Machine-learning estimates, not calculations

{"formula": "P-421c Pd4Se(001) on Fm-3m LuS(100)", "xc": "ML-predicted r²SCAN+rVV10", "work of separation [J/m²]": 3.3}
{"formula": "Pm-3m LaPb3(110) on P63mc AlN(11-20)", "xc": "ML-predicted r²SCAN+rVV10", "remark": "this method failed a lab check: work of separation", "work of separation [J/m²]": 1}
{"formula": "Pt2Si (100) [I4/mmm]/MgMoN2 (10-12) [P6_3/mmc] interface", "xc": "ML-predicted r²SCAN+rVV10", "remark": "this method failed a lab check: work of separation", "work of separation [J/m²]": 2.1}
{"formula": "Nb5Te4 (100) [I4/m]/ZrC (100) [Fm-3m] interface", "xc": "ML-predicted r²SCAN+rVV10", "work of separation [J/m²]": 0.4}
{"formula": "YPtSb (110) [F-43m]/RbBr (110) [Fm-3m] interface", "xc": "ML-predicted r²SCAN+rVV10", "work of separation [J/m²]": 0.8}
{"formula": "CaF2 (111) [Fm-3m]/ZnS (111)B [F-43m] interface", "xc": "ML-predicted r²SCAN+rVV10", "work of separation [J/m²]": 0.5}
{"formula": "ZrMo2 (110) [Fd-3m]/GaP (110) [F-43m] interface", "xc": "ML-predicted r²SCAN+rVV10", "remark": "this method failed a lab check: work of separation", "work of separation [J/m²]": 3.5}
{"formula": "P63/mmc Be(0001) on P6/mmm AlB2(0001)", "xc": "ML-predicted r²SCAN+rVV10", "work of separation [J/m²]": 2.9}
{"formula": "BaO2 (001) [I4/mmm]/As2Te3 (001) [C2/m] interface", "xc": "ML-predicted r²SCAN+rVV10", "work of separation [J/m²]": 0.5}
{"formula": "NbSe2 (0001) [P6_3/mmc]/MgF2 (100) [P4_2/mnm] interface", "xc": "ML-predicted r²SCAN+rVV10", "remark": "this method failed a lab check: work of separation", "work of separation [J/m²]": 0.2}
{"formula": "Pm-3m MgAu(110) on P4/mmm PdHg(101)", "xc": "ML-predicted r²SCAN+rVV10", "work of separation [J/m²]": 2}
{"formula": "LiZnP (110) [F-43m]/AlInAs2 (112) [P-4m2] [zincblende (110)] interface", "xc": "ML-predicted r²SCAN+rVV10", "work of separation [J/m²]": 1.5}
{"formula": "MoP (0001) [P-6m2]/AlInP2 (001) [P-4m2] [zincblende (100)] interface", "xc": "ML-predicted r²SCAN+rVV10", "remark": "this method failed a lab check: work of separation", "work of separation [J/m²]": 3.4}
{"formula": "I41/amd YSi2(103) on P4/mmm NbIr(101)", "xc": "ML-predicted r²SCAN+rVV10", "work of separation [J/m²]": 3.4}
{"formula": "Zr2Ni (101) [I4/mcm]/CdP2 (010) [Pna2_1] interface", "xc": "ML-predicted r²SCAN+rVV10", "remark": "this method failed a lab check: work of separation", "work of separation [J/m²]": 2.3}
{"formula": "CrB4 (100) [Pnnm]/Pd7Se2 (001) [P2_1/c] interface", "xc": "ML-predicted r²SCAN+rVV10", "work of separation [J/m²]": 4.1}
{"formula": "CoGa3 (100) [P4_2/mnm]/WSe2 (0001) [P6_3/mmc] interface", "xc": "ML-predicted r²SCAN+rVV10", "remark": "this method failed a lab check: work of separation", "work of separation [J/m²]": 0.7}
{"formula": "FeNi (001) [P4/mmm]/IrO2 (100) [P4_2/mnm] interface", "xc": "ML-predicted r²SCAN+rVV10", "work of separation [J/m²]": 4.5}
{"formula": "ZnS (110) [F-43m]/CaPtO3 (110) [Cmcm] interface", "xc": "ML-predicted r²SCAN+rVV10", "work of separation [J/m²]": 1.7}
{"formula": "Pt2Si3 (10-10) [P6_3/mmc]/CuSbS2 (001) [Pnma] interface", "xc": "ML-predicted r²SCAN+rVV10", "remark": "this method failed a lab check: work of separation", "work of separation [J/m²]": 1}
{"formula": "PdGe (101) [Pnma]/Tc (0001) [P6_3/mmc] interface", "xc": "ML-predicted r²SCAN+rVV10", "work of separation [J/m²]": 3.5}
{"formula": "TiAl3 (001) [I4/mmm]/GdSb (100) [Fm-3m] interface", "xc": "ML-predicted r²SCAN+rVV10", "work of separation [J/m²]": 2.2}
{"formula": "I41/amd TbPO4(100) on P3121 Te(10-10)", "xc": "ML-predicted r²SCAN+rVV10", "work of separation [J/m²]": 0.3}
{"formula": "TiGe2 (111) [Fddd]/TiAl (101) [P4/mmm] interface", "xc": "ML-predicted r²SCAN+rVV10", "work of separation [J/m²]": 2.7}
{"formula": "CaMg2N2 (0001) [P-3m1]/HfGeO4 (112) [I4_1/a] interface", "xc": "ML-predicted r²SCAN+rVV10", "work of separation [J/m²]": 2.1}
{"formula": "P4/nmm Bi2OS2(001) on P-43m Cu3TaTe4(100)", "xc": "ML-predicted r²SCAN+rVV10", "work of separation [J/m²]": 0.5}
{"formula": "Bi(0001) on Ta2Si(112) (CuAl2 structure)", "xc": "ML-predicted r²SCAN+rVV10", "remark": "this method has passed no lab check, and failed one on pairs that react", "work of separation [J/m²]": 1.3}
{"formula": "Zr3O (0001) [R-3c]/TiSi2 (001) [Fddd] interface", "xc": "ML-predicted r²SCAN+rVV10", "work of separation [J/m²]": 4}
{"formula": "Sr3SnO (100) [Pm-3m]/BaSnF6 (10-10) [R-3] interface", "xc": "ML-predicted r²SCAN+rVV10", "remark": "this method failed a lab check: work of separation", "work of separation [J/m²]": 2.1}
{"formula": "LaNi2 (100) [Fd-3m]/InTaO4 (110) [P2/c] interface", "xc": "ML-predicted r²SCAN+rVV10", "remark": "this method failed a lab check: work of separation", "work of separation [J/m²]": 3}
{"formula": "Au (110) [Fm-3m]/SrZnF4 (101) [I4_1/a] interface", "xc": "ML-predicted r²SCAN+rVV10", "remark": "this method failed a lab check: work of separation", "work of separation [J/m²]": 0.6}
{"formula": "P6/mmm CoSn(10-10) on Fm-3m YP(100)", "xc": "ML-predicted r²SCAN+rVV10", "work of separation [J/m²]": 1.9}